Estimates, from a fitted model

# ML-estimated Debye temperature [K]; ML-estimated formation enthalpy [eV per atom]
CuHfRbTe$_3$ is 153 -0.9
MnBe is 619 -0.18
Fe3SnC is 406 0.01
LaOs$_4$Ge$_{12}$ is 342 -0.25
LaSi$_3$Pd$_{0.8}$Pt$_{0.2}$ is 378 -0.76
Ni2Pt3In is 265 -0.27
DyPdH$_3$ (Pm$\bar{3}$m, No. 221) is 321 -0.60
Tm$_{3.62}$Ni$_2$In$_{2.38}$ is 239 -0.57
RbPd is 131 -0.02
Ba$_3$ZnRhO$_6$ is 300 -2.3
Er0.15Ho0.85 (P63/mmc) is 186 -0.09
NbGe is 417 -0.48
Dy$_{0.56}$Sc$_{0.44}$SiRh is 365 -1.1
AlFe$_3$Si$_2$ is 694 -0.39
ordered BaSnAs$_{0.5}$P$_{1.5}$ is 243 -0.71
CaCuP$_3$ is 404 -0.64
LuCu2Si2 is 386 -0.54
SrAsSn is 216 -0.8
SrRu$_2$Si$_2$ is 338 -0.70
Na$_3$Yb$_3$SnO$_8$ is 406 -2.9
Mn$_7$Sc$_3$ is 410 -0.22
Gd$_{3.72}$Sc$_{0.28}$S$_6$ is 289 -2.3
TaTiRe is 308 -0.32
MnO$_2$P$_2$Sr$_2$Zn$_2$ is 290 -1.6